ML estimates for known or invented materials (not first-principles results).

Cs2Li2PaTe4 (C2/m) by ML-r2SCAN+rVV10 (remark: without LO-TO splitting) => top zone-centre optical mode 318 cm^-1
Ni4Au (100) (Immm) by ML-DFT-r2SCAN => work function φ 4.71 eV
AgAl3As2Se2 (P-4m2) by ML-DFT-r2SCAN => incompressibility 67 GPa
Li2B3O4N (100) (Cmc21), from the bulk band edges by ML-DFT-r2SCAN => valence band maximum below the vacuum level 6.40 eV
amorphous Al45Se43Ba12 oxide by ML-r2SCAN+rVV10 (remark: a learned potential made the glass) => ΔE_form -2.26 eV/atom
YCuAuGe2 (I-4m2) by ML-DFT-r2SCAN => ħω_p 4.74 eV
melt-quenched amorphous GaAgSiS (atomic ratio Ga:Ag:Si:S = 11:7:22:60) by ML-r2SCAN with HSE06's shift (remark: a learned potential made the glass; this method failed a lab check) => estimated band gap energy by the Tauc method 2.63 eV
GeOs2O6 (P4/mmm) by ML-DFT-HSE06 => enthalpy of formation -1.10 eV/atom
Ba2MgAs2 (Cmc21) by ML-GW (G0W0@r2SCAN) => estimated energy band gap 1.82 eV
Ba2SrIn3 (Cmmm) by ML-DFT-r2SCAN => rigidity modulus 15.8 GPa
In (001)/Bi4Ge3O12 (110) by ML-r2SCAN+rVV10 (remark: this method failed a lab check) => interface separation energy 0.93 J/m^2
MgZrN2 (R-3m), H_i by ML-DFT-HSE06 (remark: further charges may be stable) => charge-state transition level (+1/0) referenced to the VBM 2.03 eV
NbGa2C3 (P-3m1) by ML-r2SCAN+rVV10 => estimated energy band gap 0.00 eV
ZrMn2Ni9B6O24 (P-1), (010) surface by ML-DFT-r2SCAN => surface energy per unit area 1.21 J/m^2
interface between Ru (0001) and YSi (010) (CrB type) by ML-r2SCAN+rVV10 (remark: this method failed a lab check) => work of interfacial separation per unit area 3.14 J/m^2
Ti2FeTc (110) (Fm-3m) by an ML model of the study of adsorption in HSE06 (starting from r2SCAN's structures) => DFT-HSE06 adsorption energy of atomic oxygen -2.43 eV